These calculated values have been blurred a little, so none is exact

- 4H-SiC in P63mc, Al_Si-Be_Si complex: approximate HSE06 -2/-3 thermodynamic level (from VBM) 1.46 eV